Estimated by a model fitted to DFT

| crystal | space group | case | method | remark | result |
|---|---|---|---|---|---|
| tungsten diselenide (WSe2) | P63/mmc, no. 194 | migration of the Cu interstitial, bulk 2H, q = 0 | ML-predicted DFT-HSE06 | - | migration barrier 0.71 eV |
| zinc blende Si0.5Ge0.5 | F-43m, no. 216 | Mn-Ni pair (Mn_i–Ni_i), compositionally ordered alloy | ML-estimated DFT-HSE06 | shallow levels aren't counted | E(+/2+) - E_VBM 0.13 eV |